Estimated by a model fitted to DFT

Compound & Functional & Remark & Work of separation [J/m²] \\
\hline
film of Mo(110) on WB(110) & ML-r2SCAN+rVV10 & this method has passed no lab check, and failed one on pairs that react & 4.61 \\
film of Pm-3m RbAu(100) on P-4m2 InGaP2(100) [zincblende (110)] & ML-r2SCAN+rVV10 & - & 1.05 \\